Estimated by a model fitted to DFT

1. m-HfO2, As on O's site next to interstitial H: ML-HSE06 binding energy of the pair in charge state +4 -0.15 eV